Output of a DFT surrogate for real and hypothetical materials (not calculations):

According to ML-r2SCAN+U, Ca3CoMnO6 in R-3c (temp. 300 K) has a lattice thermal conductivity κ_pure of isotopically pure material of 4.9 W/mK.
At the ML-DFT-r2SCAN level, B2HgO9SZn6 in P-1 (temp. 300 K) shows a lattice thermal conductivity κ_pure of isotopically pure material of 2.40 W/mK.
At the ML-r2SCAN+rVV10 level, As4InLaMg3 in Pnma (temperature: 300) shows an average LTC at 300 K excluding isotope scattering, from r2SCAN Boltzmann transport calculations of 1.53 W/mK.
According to ML-DFT-r2SCAN, MgTe2Zn in Pmc2_1 (temp. 300 K) has a lattice thermal conductivity κ_pure of isotopically pure material of 10.0 W/mK.
According to ML-DFT-r2SCAN, Li5O6Pu in C2/m (temp. 300 K) has a lattice thermal conductivity κ_pure of isotopically pure material of 2.82 W/mK.
According to ML-DFT-r2SCAN, HfO4Sn in Pbcn (temp. 300 K) has a lattice thermal conductivity κ_pure of isotopically pure material of 13.9 W/mK.
According to ML-r2SCAN+rVV10, BeCdP4Sn2 in I-4 has an average LTC at 300 K excluding isotope scattering, from r2SCAN Boltzmann transport calculations of 20.4 W/mK.
At the ML-r2SCAN+U level, AlO6SbSr in P312 (temp. 300 K) shows a lattice thermal conductivity κ_pure of isotopically pure material of 6.7 W/mK.
According to ML-DFT-r2SCAN, RbVO2(IO3)2 in P-1 (at 300 K) has a lattice thermal conductivity κ_pure of isotopically pure material of 0.99 W/mK.
According to ML-DFT-r2SCAN, CuGd3O6Sc4Se6 in R-3 has an average LTC at 300 K excluding isotope scattering, from r2SCAN Boltzmann transport calculations of 2.19 W/mK.
According to ML-DFT-r2SCAN, Ba11Ir4O24 in I4_1/a (temp. 300 K) has a lattice thermal conductivity κ_pure of isotopically pure material of 1.01 W/mK.
According to ML-DFT-r2SCAN, CoLa2O8Ru in P-1 (temp. 300 K) has a lattice thermal conductivity κ_pure of isotopically pure material of 3.23 W/mK.
According to ML-r2SCAN+rVV10, BeCd3Se4 in Ama2 has an average LTC at 300 K excluding isotope scattering, from r2SCAN Boltzmann transport calculations of 4.0 W/mK.
According to ML-r2SCAN+rVV10, Ag3Se4V in P-43m (temp. 300 K) has a lattice thermal conductivity κ_pure of isotopically pure material of 1.26 W/mK.
At the ML-DFT-r2SCAN level, Cr2RhF12 in P63cm (at 300 K) shows a lattice thermal conductivity κ_pure of isotopically pure material of 2.04 W/mK.
According to ML-DFT-r2SCAN, Cs2HfK2O4 in P-1 (temperature: 300) has an average LTC at 300 K excluding isotope scattering, from r2SCAN Boltzmann transport calculations of 0.69 W/mK.
At the ML-DFT-r2SCAN level, Ba2O5PaRb in Immm shows an average LTC at 300 K excluding isotope scattering, from r2SCAN Boltzmann transport calculations of 1.93 W/mK.
At the ML-r2SCAN+rVV10 level, BiCl14GeRb4Sb in I4_1/amd (temp. 300 K) shows a lattice thermal conductivity κ_pure of isotopically pure material of 0.37 W/mK.
According to ML-r2SCAN+rVV10, Be6CaMg2Te12Zn3 in P-1 (temp. 300 K) has a lattice thermal conductivity κ_pure of isotopically pure material of 4.3 W/mK.
At the ML-DFT-r2SCAN level, CaO8WZr2 in I-42m (temp. 300 K) shows a lattice thermal conductivity κ_pure of isotopically pure material of 2.58 W/mK.
At the ML-DFT-r2SCAN level, calcium gallium sulfide in Cccm shows an average LTC at 300 K excluding isotope scattering, from r2SCAN Boltzmann transport calculations of 3.06 W/mK.
According to ML-DFT-r2SCAN, Ga3Ge3IO12Rb4 in Ama2 (temp. 300 K) has a lattice thermal conductivity κ_pure of isotopically pure material of 0.80 W/mK.
According to ML-r2SCAN+rVV10, CdHg2MgS4 in I-42m (temp. 300 K) has a lattice thermal conductivity κ_pure of isotopically pure material of 0.91 W/mK.
At the ML-r2SCAN+rVV10 level, Ge3S2Te in C2/m (temp. 300 K) shows a lattice thermal conductivity κ_pure of isotopically pure material of 1.77 W/mK.
According to ML-r2SCAN+rVV10, Cs2Cu2Te4Th in C2/m (temp. 300 K) has a lattice thermal conductivity κ_pure of isotopically pure material of 0.98 W/mK.
According to ML-DFT-r2SCAN, TlIO3 in R3m (at 300 K) has a lattice thermal conductivity κ_pure of isotopically pure material of 0.65 W/mK.
According to ML-DFT-r2SCAN, AlF15Zr3 in R-3c (temp. 300 K) has a lattice thermal conductivity κ_pure of isotopically pure material of 3.3 W/mK.
According to ML-DFT-r2SCAN, BaHgSnSr in I-4m2 (temp. 300 K) has a lattice thermal conductivity κ_pure of isotopically pure material of 0.64 W/mK.
At the ML-DFT-r2SCAN level, P4SiSnZn2 in I-4 shows an average LTC at 300 K excluding isotope scattering, from r2SCAN Boltzmann transport calculations of 28.8 W/mK.
At the ML-DFT-r2SCAN level, N8Si5Yb2 in Cc (temperature: 300) shows an average LTC at 300 K excluding isotope scattering, from r2SCAN Boltzmann transport calculations of 5.4 W/mK.
According to ML-DFT-r2SCAN, CuAl3P2Se2 in P-4m2 (at 300 K) has a lattice thermal conductivity κ_pure of isotopically pure material of 9.6 W/mK.
At the ML-DFT-r2SCAN level, As3Ca4Mg2P in P2_12_12_1 shows an average LTC at 300 K excluding isotope scattering, from r2SCAN Boltzmann transport calculations of 2.05 W/mK.